Surrogate-model predictions

estimated r2SCAN+rVV10 gives hexagonal LaCu2(10-11) on trigonal CaMg2N2(10-11) (remark: this method failed a lab check: work of separation) a work of separation of 1.1 J/m². estimated r2SCAN+rVV10 predicts that Im-3m Mo(110) on Pm-3m CsPbCl3(110) (remark: this method failed a lab check: work of separation) has a work of separation of 1.2 J/m². estimated r2SCAN+rVV10 gives orthorhombic Ag3Sn(100) on AlB2-type ThNi2(10-11) a work of separation of 2.2 J/m². estimated r2SCAN+rVV10 gives hexagonal LaGa2(0001) on fcc Th(111) a work of separation of 2.7 J/m². estimated r2SCAN+rVV10 predicts that orthorhombic Ru5Si3(010) on cubic ZrRu(110) has a work of separation of 4.3 J/m². estimated r2SCAN+rVV10 gives Fm-3m Rh(111) on Fddd RuAl2(001) (remark: this method failed a lab check: work of separation) a work of separation of 5 J/m². estimated r2SCAN+rVV10 gives P4/mmm CuAu(001) on P6/mmm YGa2(11-20) a work of separation of 3 J/m². estimated r2SCAN+rVV10 gives I4/mcm Mo2B(211) on Pmc21 AlInN2(100) [wurtzite (11-20)] (remark: this method failed a lab check: work of separation) a work of separation of 2.8 J/m². estimated r2SCAN+rVV10 predicts that R-3m RbHoSe2(10-11) on Pna21 MgGeN2(100) has a work of separation of 0.8 J/m². estimated r2SCAN+rVV10 gives fcc Ag(111) on cubic InAs(110) (remark: this method failed a lab check: work of separation) a work of separation of 1.1 J/m². estimated r2SCAN+rVV10 gives SnSe(100) [Pnma] on trigonal HfS2(0001) a work of separation of 0.3 J/m². estimated r2SCAN+rVV10 gives the SrF2(110)/Rh(111) interface (remark: this method failed a lab check: a work of adhesion's change between two substrates) a work of separation of 0.6 J/m². estimated r2SCAN+rVV10 predicts that P63/mmc Co(0001) on Pbcm TlF(100) (remark: this method failed a lab check: work of separation) has a work of separation of 0.9 J/m². estimated r2SCAN+rVV10 predicts that fcc Pt(110) on orthorhombic Nb5B6(010) has a work of separation of 5.8 J/m². estimated r2SCAN+rVV10 gives the IrSi(011)/Os(0001) interface (remark: this method has passed no lab check, and failed one on pairs that react) a work of separation of 4.1 J/m². estimated r2SCAN+rVV10 gives the Li2CO3(001)/Sr(001) interface (remark: this method failed a lab check: a work of adhesion's change between two substrates) a work of separation of 0.6 J/m².